compound	symmetry	system	theory	remark	(0/+1) donor level above the valence band [eV]
Al4C2SeS	I-4	Cl on Se's site	ML-r2SCAN with HSE06 band edges	further charges may be stable	2.27
Y2MnS4	Cmc21	substitutional Sm impurity at the Mn site (SmMn)	ML-DFT-HSE06	further charges may be stable; 4f levels left out	2.06
L21 Fe2TiSi	-	Ti monovacancy (VTi)	ML-r2SCAN with HSE06 band edges	further charges may be stable	0.56
Lu3Ga5O12	Ia-3d	substitutional Si impurity at the Ga site (SiGa)	ML-r2SCAN with HSE06 band edges	further charges may be stable	5.26
MgB2C2	Cmce	substitutional Cu impurity at the Mg site (CuMg)	ML-DFT-HSE06	further charges may be stable	0.01
Sc3GaTe6	Cmc21	substitutional Zr impurity at the Sc site (ZrSc)	ML-DD-RSH-CAM	further charges may be stable	1.05
BN	P63/mmc	substitutional Se impurity at the N site (SeN)	ML-DFT-HSE06	further charges may be stable	4.14
Cs3CdF5	I4/mcm	F monovacancy (VF)	ML-DFT-HSE06	further charges may be stable	4.41
CdZnS2	Pmc21	S on Cd's site	ML-DFT-HSE06	further charges may be stable	0.67
Cu2HgIn2S5	Cm	Pm on Hg's site	ML-r2SCAN with HSE06 band edges	further charges may be stable; 4f levels left out	0.72
CaHfS3	Pnma	substitutional La impurity at the Ca site (LaCa)	ML-r2SCAN with HSE06 band edges	further charges may be stable	2.34
NaBiC4O6	P212121	Na monovacancy (VNa)	ML-DFT-HSE06	further charges may be stable	0.50
NaMg5Ni2O8	Immm	substitutional Pm impurity at the Na site (PmNa)	ML-DFT-HSE06	further charges may be stable; 4f levels left out	1.61
Al2Ga2AsP3	I222	P on the Ga site (PGa)	ML-r2SCAN with HSE06 band edges	further charges may be stable	1.32
Al2SiO5	Pnnm	substitutional B impurity at the Al site (BAl)	ML-r2SCAN with HSE06 band edges	further charges may be stable	1.49
Rb2ZnH4	Pnma	substitutional Ni impurity at the Zn site (NiZn)	ML-DFT-HSE06	further charges may be stable	1.45
SrHfO3	Cmcm	interstitial O	ML-DFT-HSE06	further charges may be stable	0.70
P2S3	P-1	P on the S site (PS)	ML-DFT-HSE06	further charges may be stable	0.86
Al4C2SeTe	I-4	Se monovacancy (VSe)	ML-DFT-HSE06	further charges may be stable	1.26
AlAsO4	P2/c	As on the Al site (AsAl)	ML-DFT-HSE06	further charges may be stable	2.79
MgB2O4	P4122	O self-interstitial (O_i)	ML-DFT-HSE06	further charges may be stable	1.16
Ca2NF	I41/amd	substitutional O impurity at the N site (ON)	ML-r2SCAN with HSE06 band edges	further charges may be stable	2.71
NaBa3OsO6	R-3c	substitutional Nd impurity at the Na site (NdNa)	ML-DFT-HSE06	further charges may be stable; 4f levels left out	2.43
RbGaGeS4	I-4	Rb on the Ga site (RbGa)	ML-DFT-HSE06	further charges may be stable	0.92
SrZr4(PO4)6	R-3	substitutional F impurity at the O site (FO)	ML-DFT-HSE06	further charges may be stable	4.89
rocksaline MgWN2	-	N monovacancy (VN)	ML-DFT-HSE06	further charges may be stable	0.36
Ca2MnAs2	Ibam	H interstitial defect (H_i)	ML-r2SCAN with HSE06 band edges	further charges may be stable	0.65
roterbärite (BiCuPdSe3)	-	substitutional Ag impurity at the Cu site (AgCu)	ML-DD-RSH-CAM	further charges may be stable	0.21
AgLaAl4S8	Fddd	La on Al's site	ML-r2SCAN with HSE06 band edges	further charges may be stable	0.58
Rb2Ag4S3	C2/m	Cl on S's site	ML-DFT-HSE06	further charges may be stable	0.90
Cd2AgBiS4	Fmm2	Cd on the Ag site (CdAg)	ML-DFT-HSE06	further charges may be stable	1.47
BaMg3Cd2Hg2Se8	I-42m	substitutional Al impurity at the Mg site (AlMg)	ML-r2SCAN+rVV10 with HSE06 band edges	further charges may be stable	1.80